# ML estimates for possibly hypothetical materials (not first-principles results)

At the ML-r2SCAN+rVV10 with HSE06 band edges level, the NbN(100)/ML arsenene contact (remark: this method failed a lab check) shows an Ec − EF at the interface of 0.34 eV.